Learned estimates of DFT results (not simulated directly):

We ran ML-DD-RSH-CAM on a fluorine-site vacancy (V_{F}) in Pr3Bi3O2F14 in P4_2, #77 (remark: further charges may be stable; 4f levels left out) and found that its (1+/0) CTL above the VBM is 5.80 eV. When KBa2LaF8 in I4/mmm, #139 is calculated with ML-r2SCAN+rVV10 and HSE06, the optical permittivity ε_opt is 2.19. When In2Ga3O6N in R3m, #160 is calculated with ML-r²SCAN, the electron band mass is 0.206 m0. When K5NaO2Se in P222_1, #17 is calculated with ML-HSE, the estimated band-gap energy is 2.32 eV.